# Estimates from a network trained on simulations (not calculations)

FeCr3(AsO4)6 [P1] | ML-r2SCAN+U | average acoustic velocity: 3.5 km/s
TiRhIn2 [Cmcm] | ML-r2SCAN | average acoustic velocity: 2.3 km/s
Sc2FeRuIr2Al2 [P-4m2] | ML-r2SCAN | average acoustic velocity: 3.4 km/s
Be3CoGe2Pt10 [Pmc21] | ML-r2SCAN | average acoustic velocity: 2.4 km/s